These notes report only estimates from a machine-learned model of what the named methods would give, not calculations or measurements. Some random noise has been added.

Modelling the Ti–Li complex (Ti(i)–Li(i)) in gallium(III) antimonide-I with ML-HSE06, one finds that the pairing energy (neutral defects, energy cost of separating the pair) is 1.1 eV.
In ML-r²SCAN+rVV10, the separation energy per unit area (after relaxation, impurity kept on the side that minimizes the energy) associated with Au(111) in contact with Nb-terminated aluminium diboride-type NbB₂(0001) across an interface containing 6.0e14 atoms/cm² of F (remark: this method has passed no lab check, and failed one on pairs that react) is about 1.6 J/m^2.
Q: What is the ML-HSE06 trapping energy (energy released when the neutral cluster binds one more neutral interstitial) for a vacancy decorated with one C on adjacent substitutional sites in diamond cubic elemental silicon (#227) after capturing the Cl interstitial? A: about 4.89 eV.
When a vacancy of Ga next to N on As's site in zinc-blende GaAs (F-43m) is treated with ML-HSE06, the binding energy Eb (neutral defects, positive = bound) is 0.7 eV.
For the overall cluster binding energy (all species neutral, positive when more stable than the fully separated parts) of the BiCV cluster in Si-I, ML-HSE06 yields 2.6 eV.
The ML-r²SCAN number for the relaxed adhesion energy (work per area to split the interface, minimized over which surface keeps the impurity) of a layer of RuAl(110) on a substrate of Hf-terminated orthorhombic perovskite-type SrHfO₃(101) with Cl at an areal density of 11.3 nm^-2 sandwiched between them (remark: not checked against measurements) is 0.2 J/m^2.
As for a substitutional As impurity paired with a substitutional Re impurity in diamond-cubic Ge (Fd-3m, cubic), the pair binding energy (isolated defects minus complex) for neutral defects with ML-HSE06 comes out at 0.83 eV.
ML-HSE06 pairing energy (isolated defects minus complex) for neutral defects for interstitial Fe next to interstitial Mo in zinc-blende GaSb (F-43m): about 1.58 eV.
Result for a Ru(i)-Cr(Si) pair in elemental silicon-I, ML-HSE06 level, complex binding energy (neutral pair from neutral constituents, isolated defects minus complex): about 2.24 eV.
If you need the binding energy (neutral pair from neutral constituents, energy released on pairing) for a nearest-neighbor Ta_Al–Mn_i pair in AlN, ML-HSE06 gives 1.0 eV.
Checked the ML-HSE06 binding energy (positive if they attract) (between neutral defects) for substitutional H on the O site complexed with H at an interstitial site (H_O–Hᵢ) in sinoite (disilicon dinitride oxide) and got 2.84 eV.
In the case of interstitial Pd next to interstitial S in zinc-blende CdTe (F-43m), the binding energy (neutral defects, energy cost of separating the pair) from ML-HSE06 is 0.71 eV.
Our ML-r²SCAN estimate of the bulk-to-interface segregation energy for IrGa on SiGe(110) with Bi at a site normally held by Si at the interface (remark: an idealized interface) is -1.2 eV.
